BaKPSe4 [#11]; ML-r²SCAN+rVV10; energy difference between the first and second conduction bands 0.49 eV